Neural-network predictions for materials that may not exist (not calculations)

Calculations on ZnTiSeO₆ in #102 (calculated at 300 K) with ML-r2SCAN yield a median group velocity of heat-carrying phonons of 3.81 km s⁻¹.